ML estimates (not calculations)

ML-DFT-r2SCAN run on Sc2Rh9Au in P4/mmm finished: electrical resistivity times electron MFP = 9.2 ×10⁻¹⁶ Ω m²
ML-DFT-r2SCAN run on LaZr2ScGa2Pt2 in R3m finished: electrical resistivity times electron MFP = 31.8 ×10⁻¹⁶ Ω m²
ML-DFT-r2SCAN run on ZrNi3Si2 in P6_3/mmc finished: electrical resistivity times electron MFP = 13.1 ×10⁻¹⁶ Ω m²
ML-DFT-r2SCAN run on Pd6Sb in P4/mmm finished: electrical resistivity times electron MFP = 13.2 ×10⁻¹⁶ Ω m²
ML-DFT-r2SCAN run on Ti3WIr2 in P4/mmm finished: electrical resistivity times electron MFP = 13.4 ×10⁻¹⁶ Ω m²
ML-DFT-r2SCAN run on La8FeRuPd2 in P2/m finished: electrical resistivity times electron MFP = 29.2 ×10⁻¹⁶ Ω m²
ML-DFT-r2SCAN run on YNi6Pd6 in Immm finished: electrical resistivity times electron MFP = 13.4 ×10⁻¹⁶ Ω m²
ML-DFT-r2SCAN run on Y6Ag5Ga in Immm finished: electrical resistivity times electron MFP = 18.9 ×10⁻¹⁶ Ω m²
ML-DFT-r2SCAN run on Mg2Ti21Be7Ga2 in I4mm finished: electrical resistivity times electron MFP = 25.0 ×10⁻¹⁶ Ω m²
ML-DFT-r2SCAN run on Mn3Pd4Sb2 in C2/m finished: electrical resistivity times electron MFP = 18.5 ×10⁻¹⁶ Ω m²
ML-DFT-r2SCAN run on NbCoNiB2 in I-4m2 finished: electrical resistivity times electron MFP = 9.5 ×10⁻¹⁶ Ω m²
ML-DFT-r2SCAN run on Sc3TiAs4 in Cmmm finished: electrical resistivity times electron MFP = 22.8 ×10⁻¹⁶ Ω m²
ML-DFT-r2SCAN run on AuBe12 in I4/mmm finished: electrical resistivity times electron MFP = 15.5 ×10⁻¹⁶ Ω m²
ML-DFT-r2SCAN run on Ti3ReZn2 in P4mm finished: electrical resistivity times electron MFP = 15.7 ×10⁻¹⁶ Ω m²
ML-DFT-r2SCAN run on Ti6Al2GaCu6 in P-1 finished: electrical resistivity times electron MFP = 25.6 ×10⁻¹⁶ Ω m²
ML-DFT-r2SCAN run on Ba2Sr3Mg7Al6Ge4Pt3 in C2 finished: electrical resistivity times electron MFP = 38.8 ×10⁻¹⁶ Ω m²
ML-DFT-r2SCAN run on Sr8Ag5Au in I-4 finished: electrical resistivity times electron MFP = 30.8 ×10⁻¹⁶ Ω m²
ML-DFT-r2SCAN run on Sr2Pd4AuGa3 in P-4m2 finished: electrical resistivity times electron MFP = 14.7 ×10⁻¹⁶ Ω m²
ML-r2SCAN+rVV10 run on Te2Au3Se4 in P2/m finished: electrical resistivity times electron MFP = 34.4 ×10⁻¹⁶ Ω m²
ML-DFT-r2SCAN run on Mg2Al30CuNi2Pt4 in P2/m finished: electrical resistivity times electron MFP = 20.2 ×10⁻¹⁶ Ω m²
ML-DFT-r2SCAN run on Sc2Ni4P3 in P-62m finished: electrical resistivity times electron MFP = 23.8 ×10⁻¹⁶ Ω m²
ML-DFT-r2SCAN run on Sr2Pd4Zn5 in Fmmm finished: electrical resistivity times electron MFP = 20.6 ×10⁻¹⁶ Ω m²
ML-DFT-r2SCAN run on Ti6ZnGa in P4/mmm finished: electrical resistivity times electron MFP = 17.5 ×10⁻¹⁶ Ω m²
ML-DFT-r2SCAN run on Mg35P in P-6m2 finished: electrical resistivity times electron MFP = 19.6 ×10⁻¹⁶ Ω m²